Within ML-r2SCAN with HSE06 band edges, a SrVO3/silicon (100) Schottky contact, with H segregation (remark: this method failed a lab check) is found to have an electron injection barrier of 0.48 eV.